{"formula": "Sc3Ge4", "sg": "Cmcm", "xc": "ML-DFT (r2SCAN)", "compression modulus [GPa]": 90}
{"formula": "ZnGe4P7Au8", "sg": "I4/mmm, tetragonal", "xc": "ML-DFT (r2SCAN)", "unscreened plasma frequency [eV]": 3.94}
{"formula": "AlP/Ge0.96875Sn0.03125 on GaAs(110)", "xc": "ML-HSE06 with spin–orbit coupling", "remark": "this method failed a lab check", "hole barrier from AlP into Ge0.96875Sn0.03125 [eV]": -1.67}
{"formula": "Sr3Li2Ca3ZnSi2N8", "sg": "P-1", "xc": "ML-DFT (r2SCAN)", "estimated band gap E_g [eV]": 2.47}